Estimates, from a fitted model

For each compound: ML-estimated modulus of elasticity [GPa]; ML-estimated hardness [HV]
HfCoAl | 173, 993
Hf₀.₂₇Ti₀.₇₃ | 119, 236
Fe3.9Ge0.1N0.95 (I4/mcm) | 124, 756
Fe₀.₉Ni₀.₁ | 182, 272
CdAs₈H₄O₄ | 34.7, 268
La₀.₄₄Ho₂.₅₆NbO₇ | 194, 888
V₂SnO₇ | 78, 479
Zr₂CuC₄ | 219, 1346
HfZrTiNbVC₅ | 429, 2840
CaCo₆Mn₃O₁₃ | 173, 999
F | 8.9, 53
Ti₀.₇Zr₀.₃C₀.₃₃N₀.₅₈ | 440, 2173
Cr₃NbSn₂C₂ | 172, 305
Ho₆MnSi₆Sb₂O₂₇ | 173, 841
Hf₀.₉₅Ti₀.₀₅O₂ | 263, 1067
Sr₇Ti₆V₄N₆ | 108, 514